{"compound": "Al3Co4Sc", "space_group": "P4/mmm", "method": "ML-r2SCAN", "imaginary dielectric function ε2 (interband only) at 1.25 eV": 23}